formula	symmetry	theory	elastic constant (C66) [GPa]
YW	Cm	ML-r2SCAN	41.9